ML-r2SCAN gives a-In$_{13.5}$W$_{10.6}$Sn$_{8}$O$_{67.9}$ (remark: a learned potential made the glass) a static relative permittivity ε$_{r}$ of 14.2.
ML-r²SCAN with HSE06's shift predicts that a-TaSiSbS (atomic ratio Ta:Si:Sb:S = 15:40:32:13) (remark: a learned potential made the glass; this method failed a lab check) has an estimated Tauc band gap of 0.96 eV.
ML-r²SCAN+rVV10 predicts that a-Hf$_{25.4}$Al$_{13.1}$O$_{43.7}$N$_{17.8}$ (remark: a learned potential made the glass) has a dens. of 8.07 g/cc.
ML-r2SCAN predicts that a neutral Mn vacancy in Mn2PbAs [P-3m1] (Mn-rich) has an energy of formation of 0.30 eV.